{"formula": "junction between SrTiO3 and KxAg1−xSbO3 (x = 0.5), strained to Ba0.5Pb0.5Hf0.25Sn0.75O3 (001)", "xc": "an ML model of a dielectric-dependent hybrid+SOC", "remark": "this method failed a lab check", "VBO (SrTiO3 relative to K0.5Ag0.5SbO3) [eV]": -0.02}
{"formula": "junction between BaZrxGe1−xO3 (x = 0.25) and KNbO3, strained to CaHfO3 (001)", "xc": "an ML model of a dielectric-dependent hybrid+SOC", "remark": "this method failed a lab check", "VBO (BaZr0.25Ge0.75O3 relative to KNbO3) [eV]": -0.06}
{"formula": "junction between β-(AlxGa1−x)2O3 (x = 0.375) and β-AlGaO3, strained to β-Al0.5In0.5GaO3 (010)", "xc": "an ML model of a dielectric-dependent hybrid+SOC", "remark": "this method failed a lab check", "VBO (β-Al0.75Ga1.25O3 relative to β-AlGaO3) [eV]": 0.04}
{"formula": "junction between β-AlGaO3 and β-AlInxGa1−xO3 (x = 0.25), strained to β-Al0.75Ga1.25O3 (010)", "xc": "an ML model of a dielectric-dependent hybrid+SOC", "remark": "this method failed a lab check", "VBO (β-AlGaO3 relative to β-AlIn0.25Ga0.75O3) [eV]": 0.06}
{"formula": "NaSbO3/LaScO3 on LaLuO3(001)", "xc": "an ML model of a dielectric-dependent hybrid+SOC", "remark": "this method failed a lab check", "VBO (NaSbO3 relative to LaScO3) [eV]": -0.25}
{"formula": "junction between β-(AlxGa1−x)2O3 (x = 0.125) and β-(InxGa1−x)2O3 (x = 0.25), strained to β-Al1.25In0.5Ga0.25O3 (010)", "xc": "an ML model of a dielectric-dependent hybrid+SOC", "remark": "this method failed a lab check", "VBO (β-Al0.25Ga1.75O3 relative to β-In0.5Ga1.5O3) [eV]": -0.01}
{"formula": "Ba0.5Sr0.5ZrO3/NaSbO3 on KTaO3(001)", "xc": "an ML model of a dielectric-dependent hybrid+SOC", "remark": "this method failed a lab check", "VBO (Ba0.5Sr0.5ZrO3 relative to NaSbO3) [eV]": 0.24}
{"formula": "Y0.5Bi0.5LuO3/BaSnO3 on LaSc0.25In0.75O3(001)", "xc": "an ML model of a dielectric-dependent hybrid+SOC", "remark": "this method failed a lab check", "VBO (Y0.5Bi0.5LuO3 relative to BaSnO3) [eV]": 1.54}
{"formula": "junction between β-(AlxGa1−x)2O3 (x = 0.375) and β-Al0.5In0.25Ga1.25O3, strained to β-Al0.25In0.25Ga1.5O3 (001)", "xc": "an ML model of a dielectric-dependent hybrid+SOC", "remark": "this method failed a lab check", "VBO (β-Al0.75Ga1.25O3 relative to β-Al0.5In0.25Ga1.25O3) [eV]": -0.08}
{"formula": "junction between β-AlGaO3 and β-(AlxGa1−x)2O3 (x = 0.375), strained to β-Ga2O3 (001)", "xc": "an ML model of a dielectric-dependent hybrid+SOC", "remark": "this method failed a lab check", "VBO (β-AlGaO3 relative to β-Al0.75Ga1.25O3) [eV]": -0.05}
{"formula": "junction between KTaxNb1−xO3 (x = 0.75) and PbTixGe1−xO3 (x = 0.75), strained to SrTiO3 (001)", "xc": "an ML model of a dielectric-dependent hybrid+SOC", "remark": "this method failed a lab check", "VBO (KTa0.75Nb0.25O3 relative to PbTi0.75Ge0.25O3) [eV]": -1.25}
{"formula": "junction between BaTiO3 and BaTixGe1−xO3 (x = 0.25), strained to BaSn0.5Ge0.5O3 (001)", "xc": "an ML model of a dielectric-dependent hybrid+SOC", "remark": "this method failed a lab check", "VBO (BaTiO3 relative to BaTi0.25Ge0.75O3) [eV]": 0.11}